Estimates from a network trained on simulations (not first-principles results):

Calculations on Mo3Ga on ZnO(0001) with ML-r²SCAN yield an interfacial energy σ of 1.22 J m⁻².